Surrogate-model predictions

Formula	Symmetry	Case	Method	Remark	Result
germanium	-	As occupying one Ge site directly beside Zn substituting for Ge	estimated HSE06	-	binding energy with the Fermi level at mid-gap 0.87 eV
rutile TiO2	-	Hf_Ti-Zn_Ti complex	estimated HSE06	shallow levels aren't counted	transition level above valence band (+1/0) 0.25 eV
beta-Ga2O3	C2/m	one W atom in place of a host Ga atom in the first coordination shell of Mg at a site normally held by Ga	estimated HSE06	-	binding energy of the pair in charge state +2 1.27 eV
zincite (ZnO)	-	nearest-neighbor pair of a Zn atom occupying an O site and a N_O substitution	ML-estimated HSE06	-	energy released by the reaction N_O(-1) + Zn_O(+2) → N_O–Zn_O(+1) 1.84 eV